Rough figures, taken from calculations and perturbed at random

We ran approximate DFT (r2SCAN) on Ni migration by the vacancy mechanism in ZnSe in F-43m (zinc-blende, on Zn's site, paired with a vacancy of Zn, charge -2, unpaired electrons: 2) and found that its 3D migration barrier is 1.07 eV.
When Gaᵢ diffusion in orthorhombic Si₂N₂O (charge state +1) is calculated with approximate DFT (r2SCAN), the migration energy along [0 0 1] is 1.09 eV.
We ran approximate DFT (r2SCAN) on Hᵢ diffusion in diamond-cubic Ge (charge state -1) and found that its 3D migration barrier is 0.91 eV.
We ran approximate DFT (r2SCAN) on Ni-vacancy-assisted migration of Ni-site Al in fcc Ni and found that its 3D migration barrier is 1.78 eV.
We ran approximate hybrid DFT (HSE06) on Hfᵢ diffusion in rutile SnO₂ (charge state +4) and found that its migration energy along [0 0 1] is 1.29 eV.
When W migration by the interstitial mechanism in In2O3 in Ia-3 (bixbyite, charge +6) is calculated with approximate hybrid DFT (HSE06) (remark: r2SCAN's barrier changed by -1.14 eV from the smaller supercell to the larger, so it may not be converged in the cell's size; In r2SCAN a form with the displaced host atom further from the guest, or the host further rearranged, lies up to 1.2 eV below the lowest compact form), the 3D migration barrier is 1.72 eV.
When Al-vacancy-assisted migration of Al-site Mn in fcc Al is calculated with approximate DFT (r2SCAN), the 3D migration barrier is 0.98 eV.
When Zrᵢ diffusion in zinc-blende GaAs (charge state +2, unpaired electrons: 2) is calculated with approximate hybrid DFT (HSE06) (remark: The search reached its limit of time before it had tried every likely hop, so a lower path is likelier than usual; If the spin changes on the way, to 0 unpaired electrons, the barrier in r2SCAN could be as low as 1.20 eV; If the spin changes on the way, to 0 unpaired electrons, the barrier in HSE06 could be as low as 1.32 eV), the 3D migration barrier is 1.97 eV.